Machine-learning estimates, not calculations

## F$\bar{4}$3m ZnS(100)/Cmc2$_1$ K$_2$S$_3$(010)
estimated r2SCAN+rVV10 results
work of separation: 0.79 J/m^2

## Pm$\bar{3}$m SrTl(110)/I4/mmm OsAl$_2$(001)
estimated r2SCAN+rVV10 results
remark: this method failed a lab check: work of separation
work of separation: 1.74 J/m^2

## Pbcm TlF(100)/I4/mmm Ba$_4$As$_2$O(001)
estimated r2SCAN+rVV10 results
work of separation: 0.46 J/m^2

## P21/m ZrTe3(001) on R-3m RbTmS2(10-14)
estimated r2SCAN+rVV10 results
remark: this method failed a lab check: work of separation
work of separation: 0.37 J/m^2

## Fm$\bar{3}$m Na$_2$S(111)/Fm$\bar{3}$m LiF(100)
estimated r2SCAN+rVV10 results
work of separation: 0.27 J/m^2

## P$\bar{6}$m2 MoC(10$\bar{1}$0)/Fd$\bar{3}$m MgAl$_2$O$_4$(110)
estimated r2SCAN+rVV10 results
remark: this method failed a lab check: work of separation
work of separation: 1.46 J/m^2

## I4/mcm Zr$_2$Ni(110)/Fm$\bar{3}$m LiBr(100)
estimated r2SCAN+rVV10 results
remark: this method failed a lab check: work of separation
work of separation: 0.76 J/m^2

## P4/mmm CuAu(101)/P$\bar{3}$m1 La$_2$O$_3$(01$\bar{1}$1)
estimated r2SCAN+rVV10 results
remark: this method failed a lab check: work of separation
work of separation: 0.91 J/m^2

## Pm$\bar{3}$m VIr$_3$(110)/Fm$\bar{3}$m TaC(100)
estimated r2SCAN+rVV10 results
work of separation: 3.6 J/m^2

## Fm$\bar{3}$m Co$_2$MnGa(100)/Fm$\bar{3}$m TiN(100)
estimated r2SCAN+rVV10 results
work of separation: 2.94 J/m^2

## C2/m BaBiO$_3$(10$\bar{1}$)/R$\bar{3}$m B$_6$P(10$\bar{1}$1)
estimated r2SCAN+rVV10 results
work of separation: 3.65 J/m^2

## P6$_3$/mmc WB$_2$(10$\bar{1}$2)/P6/mmm AlB$_2$(0001)
estimated r2SCAN+rVV10 results
work of separation: 3.27 J/m^2

## P$\bar{3}$m1 La$_2$O$_2$S(0001)/Pnma BaH$_2$(001)
estimated r2SCAN+rVV10 results
work of separation: 0.82 J/m^2

## Fm$\bar{3}$m TiC(100)/R$\bar{3}$m RbDyS$_2$(10$\bar{1}$4)
estimated r2SCAN+rVV10 results
remark: this method failed a lab check: work of separation
work of separation: 0.69 J/m^2

## Pnma Cr3C2(101) on Pm-3m SmRh(110)
estimated r2SCAN+rVV10 results
work of separation: 3.24 J/m^2

## Pm-3m NbO(100) on C2/m Gd3BiO3(100)
estimated r2SCAN+rVV10 results
remark: this method failed a lab check: work of separation
work of separation: 2.14 J/m^2